Machine-learning estimates, not calculations

formula  space group  system  theory  result
SrTiO3 (strontium titanium trioxide)  I4/mcm  diffusion of interstitial W, tetragonal, q = +2  surrogate DFT (r2SCAN)  migration barrier 1.85 eV
monoclinic HfO2  P21/c  B on Hf's site next to Sr on Hf's site  estimated hybrid DFT (HSE06)  binding energy (positive if they attract) (B_Hf(-1) + Sr_Hf(-2) → B_Hf–Sr_Hf(-3)) 0.58 eV
hafnon (hafnium(IV) silicate)  -  Ga_Hf-Mg_Hf associate  surrogate hybrid DFT (HSE06)  binding energy (positive if they attract) (Ga_Hf(-1) + Mg_Hf(-2) → Ga_Hf–Mg_Hf(-3)) -0.53 eV
CuAu-I ordered InGaAs2  P-4m2  Ag on In's site next to a vacancy of As, an ordered alloy  estimated hybrid DFT (HSE06)  binding energy (positive if they attract) (Fermi level at the conduction band's bottom) 1.04 eV